Formula	Space group	Theory	Result
Hf1 Ta1 Tc2	Fm-3m	ML-r²SCAN	cohesive energy 7.23 eV per atom
Co2Pd9Cu	P4/mmm	ML-r²SCAN	ρλ product along the least favorable axis 10.1 ×10⁻¹⁶ Ω m²